A fitted model's guesses:

## LaMg$_6$Ge$_6$ (P6/mmm)
ML-r²SCAN results
interband ε2 (1.25 eV): 22.0